Estimates, from a fitted model

For each compound: ML-estimated lattice parameter a [angstroms]; ML-estimated rigidity modulus [GPa]; ML-estimated characteristic Debye temperature [kelvin]; ML-estimated bulk modulus [GPa]; ML-estimated formation enthalpy [eV/atom]
Zn2GeS4 (R-3): 8.96 25.3 310 53 -0.80
CeFeO3 (I4mm): 4.757 74 448 164 -2.87
hexagonal CaInPd (P-62m): 7.53 25.2 227 67 -0.71
cubic Ba12Be17O29 (F-43m): 6.67 52 429 112 -3.08
trigonal Sc2TeCl2 (P-3m1): 3.952 20.6 245 35.1 -1.89
trigonal Ca2CoCu2F11 (P32): 7.31 27.7 377 59 -2.86
tetragonal Pr3Ni29Ge4P10 (P4/nmm): 8.66 72 393 171 -0.61
rhombohedral KZn2FeCl2O3 (R32): 5.111 16.0 262 34.3 -1.75
tetragonal BaLu2PdO5 (P4/mbm): 6.71 70 356 149 -3.00
tetragonal Nd2InBi2 (P4/mbm): 7.76 27.5 174 53 -0.89
hexagonal YBPd2 (P6222): 6.010 46.4 287 138 -0.74
ScSb2ClO4 (P4212): 4.975 31.8 332 58 -2.19
TmGe2Ni2 (I4/mmm): 3.984 46.6 311 126 -0.66
tetragonal Ta0.15LaAs0.85CdO (P4/nmm): 4.285 39.1 276 77 -1.99
tetragonal Sc1.7Sm0.3Sb (P4/nmm): 5.103 43.0 303 73 -0.97
tetragonal KGaC8O8 (P4/mcc): 9.40 14.4 330 28.2 -0.96